Approximate values from a learned model for possibly hypothetical materials (not simulated directly).

We ran ML-r2SCAN on orthorhombic Ca4In3Si (#25) and found that its estimated Eg is 0.00 eV.

When the InGaP2(110)–NbPtSi interface is calculated with ML-r2SCAN, the interface energy per unit area is 1.12 J/m2.

We ran ML-r2SCAN on monoclinic SrMgC3 (#11) and found that its ε_elec from r2SCAN is 6.33.

We ran ML-r2SCAN on Al at infinite dilution in cubic Fe (#225) and found that its enthalpy of dissolution of the solute from its elemental form is -0.72 eV.

When tetragonal DyNiPtO4 (#107) is calculated with ML-r2SCAN+U, the enthalpy of formation is -1.90 eV atom⁻¹.

When an amorphous SiO2/HfO2 gate stack with 75% Ge–25% Mo oxide dipole layer is calculated with ML-r2SCAN (remark: a learned potential made the glass; this method failed a lab check; the HfO2 is largely crystalline), the ΔVth is -0.145 V.

We ran ML-r2SCAN with HSE06 band edges on Be5Au on SiGe(001) (remark: this method failed a lab check) and found that its Schottky barrier height for electrons is 0.76 eV.

When trigonal W2TeSe3 (#156) is calculated with ML-r2SCAN and r2SCAN+rVV10, the static relative permittivity is 13.1.

We ran ML-r2SCAN+rVV10 on tetragonal Cs9LaBi2Sb6O18 (#81) and found that its static relative permittivity is 11.0.

When the interface of LaxY1−xScO3 (x = 0.5) with LaScO3, strained to BaTiO3 (001) is calculated with an ML model of a dielectric-dependent hybrid+SOC (remark: this method failed a lab check), the conduction band offset of the second layer with respect to the first layer is -0.08 eV.

We ran ML-r2SCAN on non-crystalline zirconium-hafnium-magnesium-nitrogen (64 at.% Zr, 9 at.% Hf, 3 at.% Mg and 24 at.% N) (remark: a learned potential made the glass) and found that its per-atom formation energy is -0.74 eV atom⁻¹.

When triclinic Rb2Lu2Sb4S13 (#2) is calculated with ML-r2SCAN, the mh* is 3.21 m0.

We ran ML-r2SCAN on orthorhombic Y3VO7 (#20) (temp. 300 K) and found that its lattice thermal conductivity κl in the absence of isotopic disorder is 2.28 W m⁻¹ K⁻¹.

When tetragonal Ca12GaAu6 (#123) is calculated with ML-r2SCAN, the plasma frequency ωp is 2.33 eV.

We ran ML-r2SCAN on amorphous iron-tantalum-boron (57 at.% Fe, 14 at.% Ta and 29 at.% B) (remark: a learned potential made the glass) and found that its per-atom formation energy is -0.04 eV atom⁻¹.

When orthorhombic Zr2ReB2Rh4C2 (#38) is calculated with ML-r2SCAN, the plasma frequency ωp is 3.35 eV.